Properties predicted by machine learning for real and hypothetical materials (not simulated directly):

monoclinic CaMgSi$_{2}$O$_{6}$ (C2/c) / ML-DD-r²SCANH with spin-orbit coupling / predicted band gap: 9.1 eV
Zn3LaAs3 (R3c) / ML-G0W0 with spin-orbit coupling / predicted band gap: 0.9 eV
rhombohedral YRhSe$_{3}$O$_{12}$ (R$\bar{3}$) / ML-DFT-HSE06 / predicted band gap: 4.0 eV
triclinic CsSc$_{6}$Tl$_{3}$Sn$_{4}$S$_{15}$ (P$\bar{1}$) / ML-DFT-HSE06 / predicted band gap: 1.6 eV